All values below are estimates from a machine-learned model of what the named method would give, not calculations or measurements. Some random noise has been added.

The estimated DFT-HSE06 result for the full dissociation energy (cost of separating the cluster into a vacancy and individual dopants, all neutral) of a vacancy decorated with one Sn and one In on adjacent substitutional sites in diamond cubic Si is about 3.0 eV.
Based on estimated DFT-r2SCAN, the film-substrate work of separation (including relaxation, with the impurity remaining on the surface where it is more stable) for the Al3Sc (111)/NbB (010) boundary decorated with C impurities at 8.0e14 cm⁻² (remark: not checked against measurements) is estimated at 2.6 J/m2.
Evaluating the work of separation for the interface between Au (001) and MgO (001) containing C at a dose of 8.8e14 cm^-2 (remark: not checked against measurements) with estimated DFT-r2SCAN gives 0.2 J/m2.
This section concerns an interstitial Ti atom at the interface of Si (111) with an overlayer of Pb (fcc) (remark: an idealized interface), whose segregation energy per atom (most stable interface position minus a position inside the semiconductor) in estimated DFT-r2SCAN is -1.1 eV.
For Sc5Si3 on Si (111) with Ga on the Si sublattice at the interface (remark: an idealized interface), the segregation energy (final minus initial energy as the dopant leaves the semiconductor interior for the best interface site) at the estimated DFT-r2SCAN level of theory is -0.77 eV.
Evaluating the relaxed separation energy per unit area for the CuAu (101)/C54-structured TiSi2 (111) interface with Mg impurities at 3.0e14 cm⁻² (remark: not checked against measurements) with estimated DFT-r2SCAN gives 1.7 J/m2.
Property: best-site segregation energy; system: Li at an interstitial site at an interface site in the PtSi/Ge (110) stack (remark: an idealized interface); estimated DFT-r2SCAN value: -0.95 eV.
Next is a cobalt interstitial defect neighboring a lithium interstitial defect in c-BN, where estimated DFT-HSE06 puts the binding energy (positive if they attract) (between neutral defects) at 2.23 eV.
The energy of segregation (dopant at the optimal interface site minus dopant in the semiconductor) for an interface between Al and SiGe (110) containing substitutional Ga (remark: an idealized interface), according to estimated DFT-r2SCAN, is -0.55 eV.
In the estimated r²SCAN+rVV10 description of an interface holding 8.4e14 Cl atoms per square centimetre between Ti (0001) and HfC (001) (remark: this method has passed no lab check, and failed one on pairs that react), the relaxed film-substrate work of separation is about 0.36 J/m2.
Result for a layer of Mg (0001) on a substrate of YOF (0001) with 11.5 S atoms per square nanometre sandwiched between them (remark: not checked against measurements), estimated DFT-r2SCAN level, work of separation (relaxed separated slabs minus the joined interface, per unit area, with the impurity on its preferred side): 0.0 J/m2.
Within the estimated DFT-HSE06 approximation, the complex binding energy (positive if bound) for neutral pair from neutral constituents for a boron–chromium defect pair (B_Sr–Crᵢ) in antiferrodistortive strontium titanium oxide takes the value about 1.92 eV.
